Neural-network predictions for known or invented materials:

With ML-r²SCAN, we obtain for La4O4Se3 (space group Amm2) a volume of 21 Å³/atom.

Calculations on Cs3Mg2Zn5Ni2N2F15 (space group P-3m1) with ML-r²SCAN yield a volume of 14 Å³/atom.